Values estimated by a neural network for known or invented materials (not first-principles results)

When PbGe₂F₈ [C2/m, No. 12] is calculated with ML-r2SCAN+rVV10 shifted to the HSE06 gap, the birefringence Δn at 589 nm is 0.065.